| Formula | Symmetry | Case | Method | Remark | Result |
|---|---|---|---|---|---|
| bilayer of La₂TeI₂ | - | - | ML-r²SCAN+rVV10 | this method failed a lab check | work of separation 0.206 J m⁻² |
| copper cobalt gallium nitride (Cu₆CoGaN₂) | Fm-3m | - | ML-DFT-r2SCAN | - | bulk modulus 169 GPa |
| lutetium yttrium oxide (Lu₁₁Y₅O₂₄) | P1 | - | ML-DFT-r2SCAN | without LO-TO splitting | maximum zone-center phonon frequency (no LO-TO splitting) 624 1/cm |
| Hf₃Si₂O (100) | P-1 | - | ML-r²SCAN+rVV10 | - | surface energy per unit area 1.87 J m⁻² |
| scandium ruthenium germanide (ScRuGe₂) | Pbcm | - | ML-r²SCAN+rVV10 | - | E_form -0.65 eV per atom |
| Al(111) on YVO4(100) (zircon structure) | - | - | ML-r²SCAN+rVV10 with HSE06 band edges | - | φBn 0.24 eV |
| amorphous Hf68Ni20Mg12 oxynitride with 59% N | - | - | ML-r²SCAN+rVV10 | a learned potential made the glass | ρ 9.02 g/cc |
| germanium(IV) sulfide (GeS₂) | F222 | Ge vacancy, at the chemical potential limit most favorable to the defect | ML-r²SCAN+rVV10 with HSE06 band edges | further charges may be stable | E_form (EF at midgap) 1.89 eV |
| SrCa3Si2 | P21/c | - | ML-DFT-r2SCAN | - | εs 24.2 |
| barium zinc sulfide (BaZn₄S₅) | I-4 | - | ML-DFT-r2SCAN | - | bulk modulus 63 GPa |
| tungsten molybdenum carbide (WMo₂C₃) | P6₃/mmc | (10-10)-oriented surface | ML-DFT-r2SCAN | - | surface energy per unit area 3.39 J m⁻² |
| GeTi₂O₅ (130) | Cmcm | - | ML-r²SCAN+U+rVV10 | - | VBM depth below vacuum 5.73 eV |